Approximate values from a learned model for materials that may not exist

When C3H16P2S2O8 [C2/c] is calculated with ML-r²SCAN+rVV10 shifted to the HSE06 gap, the predicted excess of the optical onset over the energy gap is 0.13 eV. We ran ML-r²SCAN shifted to the HSE06 gap on CuHAsO4 [#2] and found that its predicted excess of the optical onset over the energy gap is 0.06 eV. We ran ML-r²SCAN shifted to the HSE06 gap on NaLi2P6Rh3S21 [P21] and found that its predicted excess of the optical onset over the energy gap is 0.09 eV. We ran ML-r²SCAN shifted to the HSE06 gap on Nb6SiSe6O29 [#55] and found that its predicted excess of the optical onset over the energy gap is 0.32 eV.